ML estimates for materials that may not exist (not first-principles results):

| Formula | Symmetry | Case | Theory | Remark | Result |
|---|---|---|---|---|---|
| Ti45Se16 | C2/m | - | ML-DFT-r2SCAN | - | K_0 128 GPa |
| InAuZr | F-43m | H_{i} center | ML-r²SCAN with HSE06 band edges | further charges may be stable | charge-state transition level (0/+) referenced to the VBM 0.6 eV |
| NiRh2Ge | Fm-3m | (110) surface | ML-DFT-r2SCAN | - | surface energy per unit area 1.7 J/m2 |
| Rb2PbO6H6 | P4mm | (110) surface plane, from the bulk band edges | ML-DFT-r2SCAN | - | IP 5.6 eV |
| Y3Ca2Si3 | P63/mcm | (0001) surface plane | ML-DFT-r2SCAN | - | work function Φ 2.4 eV |
| VTa8Zr7H16 | P-1 | - | ML-DFT-r2SCAN | - | predicted energy gap 0.0 eV |
| Au2BaSiSe4 | C2221 | temperature: 300 | ML-r²SCAN+rVV10 | - | direction-averaged phonon thermal conductivity of the isotopically pure crystal at 300 K from the Boltzmann transport equation with r2SCAN 0.8 W/m-K |
| iridium(001) on top of potassium chloride (001) | - | - | ML-r²SCAN+rVV10 with HSE06 band edges | - | Schottky barrier to the conduction band 3.2 eV |
| Mg3BN3 | P63/mmc | interstitial P | an ML model of the study of a defect (r²SCAN, against HSE06's band edges) | further charges may be stable | formation energy of the defect with the Fermi level at mid-gap, under growth conditions that favour it 3.6 eV |
| non-crystalline aluminum silicon strontium oxide (Si/(Al+Si+Sr) = 0.22, Sr/(Al+Si+Sr) = 0.06) | - | - | ML-r²SCAN+rVV10 | a learned potential made the glass | formation energy E_f -3.2 eV atom⁻¹ |
| NiLi2SiTe4 | I-4 | V_{Li} center | ML-DD-RSH-CAM | further charges may be stable | charge-state transition level (−/0) referenced to the VBM 0.4 eV |
| FeBa4SbO8 | Cmmm | - | ML-DFT-HSE06 | - | clamped-ion dielectric permittivity ε(∞) 4.1 |
| Zn2Cd2Te3Se | C2 | - | ML-DFT-r2SCAN | - | static ε_r 11 |
| zinc oxide (000-1)–Nb3In interface | - | - | ML-DFT-r2SCAN | - | specific interface energy γ_i -1.6 J/m2 |
| palladium(111) on top of tantalum(V) nitride (110) | - | - | ML-r²SCAN+rVV10 with HSE06 band edges | - | Schottky barrier to the conduction band 0.8 eV |
| Sr2MnSn2Sb3 | P4/m | - | ML-r²SCAN+rVV10 | - | K_0 40 GPa |
| Ti7Be12Rh4 | R-3m | - | ML-DFT-r2SCAN | - | predicted energy gap 0.0 eV |
| Sc5Te3 | P63/mcm | (11-21) surface plane | ML-DFT-r2SCAN | - | work function Φ 3.3 eV |
| In0.6875Ga0.3125As0.1875Sb0.8125/aluminum arsenide heterojunction on In0.8125Al0.1875As(001) | - | - | ML-HSE06 + spin-orbit coupling | this method failed a lab check | valence band discontinuity ΔE_v (positive if higher in In0.6875Ga0.3125As0.1875Sb0.8125) 1.1 eV |
| non-crystalline Se-Ge-As (37 at.% Ge and 23 at.% As, balance Se) | - | - | an ML model of a learned potential | - | density 4.6 g/cm^3 |
| ruthenium(0001) on top of dititanium nitride (101) | - | - | ML-r²SCAN+rVV10 | this method failed a lab check | ideal work of separation (W_sep) 3.9 J/m2 |
| V7LaNa2S2O15 | Pn-3 | (100) surface plane | ML-RPBE | - | energy of oxygen adsorption with the revised Perdew–Burke–Ernzerhof (RPBE) functional 0.2 eV |
| thallium(0001) contact to ML zirconium diselenide | - | - | ML-r²SCAN+rVV10 with HSE06 band edges | this method failed a lab check | Schottky barrier to the conduction band 0.2 eV |
| Gd2GeCl2 | P-3m1 | - | ML-r²SCAN+rVV10 | - | electron band mass 0.4 m_e |